Approximate values from a learned model for possibly hypothetical materials (not first-principles results)

When single-layer PbI2 contacted by VTe2 is calculated with ML-r²SCAN+rVV10, the unrelaxed work of separation W_sep is 0.20 J m⁻².
When monolayer PtS2 on Au(100) is calculated with ML-r²SCAN+rVV10, the unrelaxed work of separation W_sep is 0.85 J m⁻².
We ran ML-r²SCAN+rVV10 on single-layer PtTe2 contacted by Pd (110) and found that its unrelaxed work of separation W_sep is 2.11 J m⁻².
When single-layer ZrS3 contacted by Ag (110) is calculated with ML-r²SCAN+rVV10, the unrelaxed work of separation W_sep is 0.76 J m⁻².
When single-layer GaTe contacted by In (101) is calculated with ML-r²SCAN+rVV10, the unrelaxed work of separation W_sep is 0.34 J m⁻².
We ran ML-r²SCAN+rVV10 on single-layer α-In2Se3 (tetrahedral In down) contacted by Re (10-10) and found that its unrelaxed work of separation W_sep is 4.63 J m⁻².
When monolayer WSSe (S side down) on In(001) is calculated with ML-r²SCAN+rVV10, the unrelaxed work of separation W_sep is 0.39 J m⁻².
We ran ML-r²SCAN+rVV10 on single-layer WSSe (S side down) contacted by Ta (100) and found that its unrelaxed work of separation W_sep is 2.42 J m⁻².
When single-layer MoSi2N4 contacted by Sn (100) is calculated with ML-r²SCAN+rVV10, the unrelaxed work of separation W_sep is 0.32 J m⁻².
When single-layer PbI2 contacted by RuO2 (110) is calculated with ML-r²SCAN+rVV10, the unrelaxed work of separation W_sep is 0.29 J m⁻².
When monolayer SnSe2 on W(111) is calculated with ML-r²SCAN+rVV10, the unrelaxed work of separation W_sep is 6.38 J m⁻².
We ran ML-r²SCAN+rVV10 on monolayer MoSSe (Se side down) on NiTe2 and found that its unrelaxed work of separation W_sep is 0.30 J m⁻².
When single-layer ZrSe2 contacted by Cu (111) is calculated with ML-r²SCAN+rVV10, the unrelaxed work of separation W_sep is 1.04 J m⁻².
When single-layer InSe contacted by VTe2 is calculated with ML-r²SCAN+rVV10, the unrelaxed work of separation W_sep is 0.25 J m⁻².
We ran ML-r²SCAN+rVV10 on single-layer phosphorene contacted by Nb2CS2 and found that its unrelaxed work of separation W_sep is 0.33 J m⁻².